A fitted model's guesses (not calculations)

At the ML-r²SCAN+D3 level, As₃₁Te₁₂S₅₇ glass (at.%) (remark: a learned potential made the glass) shows a predicted band gap excluding tail states of 1.70 eV.